Every entry in this file is a machine-learned estimate of what the listed functional would return, not a calculated or measured result. Some random noise has been added.

In the ML-estimated HSE06 hybrid DFT description of germanium occupying one Te site immediately neighbouring the gold-on-Te substitution in ML MoTe₂, the pair binding strength (energy by which the neutral pair lies below its separate neutral constituents) is about 0.85 eV.
Turning to Fe_Sr–Taᵢ in tetragonal TiSrO₃ (I4/mcm), the ML-estimated HSE06 hybrid DFT pair binding energy (neutral defects, isolated defects minus complex) amounts to 5.18 eV.
Modelling the complex formed by scandium at the silicon position and sodium at an interstitial site in sinoite (disilicon dinitride oxide) with ML-estimated HSE06 hybrid DFT, one finds that the E_b (neutral defects, energy cost of separating the pair) is 5.78 eV.
The pair binding energy (energy of the isolated neutral defects minus that of the neutral pair) that ML-estimated HSE06 hybrid DFT assigns to one indium atom in place of a host Mo atom with the arsenic-on-S substitution as its nearest neighbour in ML MoS₂ is 0.8 eV.
The ML-estimated HSE06 hybrid DFT number for the binding energy (positive if they attract) (between neutral defects) of the Zn_i–Au_i center in zircon-type ZrSiO4 is about 1.9 eV.
For a system consisting of Ta_{Si}-Hf_{i} in hafnon (HfSiO4), the ML-estimated HSE06 hybrid DFT pair binding energy for neutral pair from neutral constituents (positive means attraction) is 0.6 eV.
In ML-estimated HSE06 hybrid DFT, the E_bind (neutral defects, energy cost of separating the pair) associated with the Crᵢ–Ba_{B} center in zincblende boron nitride is about 5.3 eV.
The ML-estimated HSE06 hybrid DFT result for the binding energy Eb (neutral pair from neutral constituents, positive means attraction) of P on O's site next to interstitial S in cubic Y2O3 (Ia-3) is about 2.41 eV.
If you need the E_bind (neutral pair from neutral constituents, energy cost of separating the pair) for Bi on the Ge site adjacent to a Fe interstitial in rutile GeO₂ (#136), ML-estimated HSE06 hybrid DFT gives 0.2 eV.
For an Al-site vacancy paired with Hf in an interstitial position in zinc-blende aluminium arsenide, ML-estimated HSE06 hybrid DFT gives the binding energy (positive if they attract) (between neutral defects) as about 5.33 eV.
The binding energy (positive if they attract) (between neutral defects) obtained with ML-estimated HSE06 hybrid DFT for the V_F-C_i complex in cubic calcium fluoride is 4.52 eV.
Within ML-estimated HSE06 hybrid DFT, the pairing energy (neutral defects, isolated defects minus complex) for the phosphorus-molybdenum pair (P_O–Mo_i) in anatase TiO2 comes to 2.8 eV.
For a system consisting of the complex formed by a native Ti interstitial and Au in an interstitial position in antiferrodistortive SrTiO3, the ML-estimated HSE06 hybrid DFT Eb for neutral defects (isolated defects minus complex) is about 2.24 eV.
Q: What is the ML-estimated HSE06 hybrid DFT complex binding energy for neutral pair from neutral constituents (energy cost of separating the pair) for the C–B complex (C_O–B_N) in sinoite (Si2N2O)? A: about 3.16 eV.
